Properties predicted by machine learning for real and hypothetical materials (not first-principles results)

| Compound | Theory | Remark | Young's modulus [GPa] |
|---|---|---|---|
| non-crystalline Se₀.₈₈Mo₀.₁₂ | ML-r²SCAN+rVV10 | a learned potential made the glass | 15 |
| a-W₀.₅₈B₀.₃Hf₀.₁₂ | ML-DFT (r2SCAN) | a learned potential made the glass; the modulus is about 15% above a fully relaxed glass's | 258 |
| amorphous Zn51W27Sb22 oxide | ML-r²SCAN+rVV10 | a learned potential made the glass | 68 |
| non-crystalline Sb₀.₅₁Se₀.₂₆S₀.₂₃ | ML-r²SCAN+rVV10 | a learned potential made the glass | 22 |
| non-crystalline Ta₀.₈₂Hf₀.₁₅Si₀.₀₃Ox | ML-r²SCAN+rVV10 | a learned potential made the glass | 96 |
| amorphous Si70C15Fe15 at 2.398 g/cm³ | ML-r²SCAN+rVV10 | a learned potential made the glass | 150 |
| non-crystalline silicon yttrium aluminum oxynitride (Si₀.₈₆Y₀.₁₁Al₀.₀₃O₀.₇₇₂N₀.₇₇₂) | ML-r²SCAN+rVV10 | a learned potential made the glass | 153 |
| non-crystalline hafnium aluminum oxynitride (Hf₀.₅₅Al₀.₄₅O₀.₈₃₃N₀.₆₂₈) | ML-r²SCAN+rVV10 | a learned potential made the glass | 169 |
| non-crystalline Sn₀.₅₉Zr₀.₂₉In₀.₁₂Ox | ML-r²SCAN+rVV10 | a learned potential made the glass | 128 |
| non-crystalline Te₀.₅₃S₀.₂₈Sn₀.₁₉ | ML-r²SCAN+rVV10 | a learned potential made the glass | 22 |
| non-crystalline Sn₀.₃₃Al₀.₃₂Si₀.₂₅In₀.₁Ox | ML-r²SCAN+rVV10 | a learned potential made the glass | 113 |
| non-crystalline Ge₀.₃₄Te₀.₂₆Se₀.₂₄As₀.₁₆ | ML-r²SCAN+rVV10 | a learned potential made the glass | 24 |
| non-crystalline silicon boron oxynitride (Si₀.₇₆B₀.₂₄O₀.₅₁₃N₀.₉₁₂) | ML-r²SCAN+rVV10 | a learned potential made the glass | 171 |
| non-crystalline C₀.₄₉Zn₀.₄O₀.₀₆H₀.₀₅ (mass density 2.655 g cm⁻³) | ML-r²SCAN+rVV10 | a learned potential made the glass | 212 |
| amorphous In78Al14Sn8 oxide | ML-r²SCAN+rVV10 | a learned potential made the glass | 113 |
| amorphous Si72Cu28 oxynitride with 14% N | ML-r²SCAN+rVV10 | a learned potential made the glass | 80 |